{"formula": "triclinic C₁₃H₁₀BrN₃O₃", "sg": "P1̄, No. 2", "xc": "ML-r2SCAN+rVV10", "bulk modulus [GPa]": 13.9}
{"formula": "junction between BaTiO₃ and Sr₀.₅Pb₀.₅Sn₀.₇₅Ge₀.₂₅O₃, coherently strained to (001)-oriented BiScO₃", "xc": "an ML model of a dielectric-dependent hybrid with spin–orbit coupling", "remark": "this method failed a lab check", "hole barrier from the first layer into the second [eV]": -0.20}
{"formula": "triclinic SrLi₃AlSiTe₂S₄(101) surface", "sg": "P1, No. 1", "xc": "ML-r2SCAN+rVV10", "surface energy [J/m²]": 0.51}
{"formula": "HfH₂/InP (100) metal-semiconductor junction", "xc": "ML-r²SCAN", "interface energy [J/m²]": 0.42}
{"formula": "monoclinic Ba₂B₄Se₁₃", "sg": "P2₁/c, No. 14", "case": "substitutional Sb impurity at the Se site (Sb_Se)", "xc": "ML-r2SCAN with HSE06 band edges", "remark": "further charges may be stable", "transition level above valence band (0/-1) [eV]": 0.97}
{"formula": "Ti₄P₃/BAs (001) metal-semiconductor junction", "xc": "ML-r2SCAN with HSE06 band edges", "remark": "this method failed a lab check", "electron barrier [eV]": 1.19}
{"formula": "HfRu on α-Ga2O3(0001)", "xc": "ML-r2SCAN with HSE06 band edges", "remark": "this method failed a lab check", "electron barrier [eV]": 0.23}
{"formula": "AlAs0.3125P0.6875/GaAs on GaP(001)", "xc": "ML-HSE06 with spin–orbit coupling", "remark": "this method failed a lab check", "hole barrier from the first layer into the second [eV]": -1.04}
{"formula": "monoclinic FeNi₃O₆", "sg": "C2/c, No. 15", "xc": "ML-r2SCAN+U", "remark": "without LO-TO splitting", "top optical phonon [cm⁻¹]": 664}
{"formula": "a-Y₀.₉Ga₀.₁O₁.₅ deposited on GaSb", "xc": "ML-r2SCAN with hybrid band edges", "remark": "a learned potential made the glass; this method failed a lab check", "electron barrier [eV]": 1.93}
{"formula": "tetragonal BaY₃Ag₃Pd₄Au₅(001) surface", "sg": "P4/nmm, No. 129", "xc": "ML-RPBE", "adsorption energy of OH by RPBE [eV]": -0.77}
{"formula": "junction between AlₓGa₁₋ₓSb (x = 0.125) and ZnₓMg₁₋ₓTe (x = 0.5), coherently strained to (110)-oriented ZnTe", "xc": "ML-HSE06 with spin–orbit coupling", "remark": "this method failed a lab check", "electron barrier from the first layer into the second [eV]": 0.61}
{"formula": "monoclinic Hf₇Tl₇Ag₇As₄S₂₆", "sg": "P2₁/m, No. 11", "xc": "ML-r²SCAN", "bulk modulus [GPa]": 36.0}
{"formula": "junction between Al₀.₃₁₂₅Ga₀.₆₈₇₅As₀.₀₆₂₅Sb₀.₉₃₇₅ and GaAs₁₋ₓSbₓ (x = 0.8125), coherently strained to (110)-oriented InP₀.₅₆₂₅Sb₀.₄₃₇₅", "xc": "ML-HSE06 with spin–orbit coupling", "remark": "this method failed a lab check", "electron barrier from the first layer into the second [eV]": -0.50}
{"formula": "tetragonal Mo₃Al₂(111) surface", "sg": "P4/mbm, No. 127", "xc": "ML-r²SCAN", "surface energy [J/m²]": 2.45}
{"formula": "Pt2Ge5", "sg": "P4/nmm", "case": "(001) surface", "xc": "ML-RPBE", "adsorption energy of CH3 by RPBE [eV]": 0.64}
{"formula": "monoclinic Na₈Li₄U₂MoO₁₅", "sg": "C2, No. 5", "xc": "ML-r2SCAN+U", "hole mass [m_e]": 6.9}
{"formula": "cubic CaTl(321) surface", "sg": "Pm3̄m, No. 221", "xc": "ML-r2SCAN+rVV10", "work function [eV]": 3.20}
{"formula": "triclinic Pb₂(HF₂)(PF₆)F₂", "sg": "P1̄, No. 2", "case": "substitutional Co impurity at the H site (Co_H)", "xc": "ML-HSE06", "remark": "further charges may be stable", "transition level above valence band (0/-1) [eV]": 5.01}
{"formula": "rhombohedral GaS", "sg": "R3m, No. 160", "case": "substitutional O impurity at the S site (O_S), under the most favorable growth conditions for the defect", "xc": "ML-r2SCAN+rVV10 with HSE06 band edges", "remark": "further charges may be stable", "formation energy with Fermi level in mid gap [eV]": 0.69}
{"formula": "amorphous P41Ge23Se36", "xc": "ML-r2SCAN+rVV10", "remark": "a learned potential made the glass", "formation energy [eV/atom]": -0.02}
{"formula": "technetium in platinum at 450 K", "xc": "ML-r²SCAN", "free energy of segregation to grain boundaries [eV]": 0.00}
{"formula": "monoclinic Au₈InGa₂(112) surface", "sg": "C2/m, No. 12", "xc": "ML-PBEsol", "work function [eV]": 4.81}
{"formula": "tetragonal ZrIr₂CdBi₂(100) surface", "sg": "I4̄2d, No. 122", "xc": "ML-BEEF-vdW, on RPBE's structures", "adsorption energy of N by BEEF-vdW [eV]": 0.10}
{"formula": "NaI2", "sg": "P-3m1", "case": "(01-11) surface", "xc": "ML-r2SCAN+rVV10", "ionization potential [eV]": 6.19}
{"formula": "orthorhombic TmRuTe(101) surface", "sg": "Pnma, No. 62", "xc": "ML-RPBE", "adsorption energy of N by RPBE [eV]": -0.48}
{"formula": "tetragonal NiSi(112) surface", "sg": "P4₂/nmc, No. 137", "xc": "an ML model of the study of adsorption in HSE06+D4 (starting from r2SCAN's structures)", "adsorption energy of H by HSE06+D4 [eV]": -0.59}
{"formula": "InAs", "sg": "P63mc", "case": "Mg on In's site, in the growth that favours it most", "xc": "ML-r2SCAN with HSE06 band edges", "remark": "further charges may be stable", "formation energy with Fermi level in mid gap [eV]": 0.51}
{"formula": "monoclinic Pd₂SnSe₃", "sg": "Cc, No. 9", "xc": "ML-r2SCANh", "remark": "without LO-TO splitting", "top optical phonon [cm⁻¹]": 227}
{"formula": "tetragonal FeNiIr₂(102) surface", "sg": "I4/mmm, No. 139", "xc": "ML-PBEsol", "surface energy [J/m²]": 2.84}
{"formula": "cubic YCu₂Ga", "sg": "Fm3̄m, No. 225", "xc": "ML-r²SCAN", "mean linear thermal expansion at 300 K [ppm/K]": 20.0}
{"formula": "monoclinic Mg₅Ga₆O₁₄(131̄) surface", "sg": "C2, No. 5", "xc": "ML-r²SCAN", "ionization potential [eV]": 6.28}